Surrogate-model predictions for materials that may not exist:

ML-r2SCAN run on Mn (I-43m), Ru in dilute solid solution finished: solution energy relative to the elemental solute = -0.70 eV
ML-r²SCAN+rVV10 run on Hf2ZrAl2NO4F8 (P-1) finished: elastic shear modulus = 70 GPa
ML-r²SCAN+rVV10 run on monolayer ZrS2 on CoSi2(110) finished: Wad (unrelaxed) = 0.78 J/m²
ML-HSE06 + SOC run on Al0.4375Ga0.5625P0.3125Sb0.6875/InAs0.3125P0.6875 on CdSe(001) (remark: this method failed a lab check) finished: valence band offset of Al0.4375Ga0.5625P0.3125Sb0.6875 with respect to InAs0.3125P0.6875 = 0.49 eV